Machine-learning estimates, not calculations

At the ML-r²SCAN+rVV10 level, C2/m Pt3Si(110) on Cmcm BaPdS2(110) (remark: this method failed a lab check: work of separation) shows a work of separation of 1.2 J/m². At the ML-r²SCAN+rVV10 level, FeNi₃ (111) deposited on Zr (0001) shows a work of separation of 4.6 J/m². According to ML-r²SCAN+rVV10, HfSi₂ (021) deposited on ZrSe₃ (001) (remark: this method failed a lab check: work of separation) has a work of separation of 0.7 J/m². According to ML-r²SCAN+rVV10, P63/mmc CuScO2(10-10) on P-3m1 MgAl2C2(0001) has a work of separation of 1.2 J/m². According to ML-r²SCAN+rVV10, CuAlTe₂ (110) deposited on MgRh₂O₄ (110) has a work of separation of 2.2 J/m². At the ML-r²SCAN+rVV10 level, SnSe₂ (0001) deposited on Cu₃PSe₄ (010) shows a work of separation of 0.3 J/m². According to ML-r²SCAN+rVV10, AlB2-type YSi₂ (101̄1) deposited on SrTiO₃ (110) (remark: this method failed a lab check: work of separation) has a work of separation of 1.4 J/m². According to ML-r²SCAN+rVV10, Au (100) deposited on ZrRu (111) has a work of separation of 3.3 J/m². At the ML-r²SCAN+rVV10 level, V₃S (100) deposited on TiC (100) shows a work of separation of 2.9 J/m². At the ML-r²SCAN+rVV10 level, RuAl (111) deposited on HfSe₃ (001) (remark: this method failed a lab check: work of separation) shows a work of separation of 2.2 J/m². According to ML-r²SCAN+rVV10, Er (0001) deposited on LuIr₂ (111) has a work of separation of 4.4 J/m². According to ML-r²SCAN+rVV10, YNi₂ (110) deposited on AlAsO₄ (011̄2) (remark: this method failed a lab check: work of separation) has a work of separation of 3.1 J/m².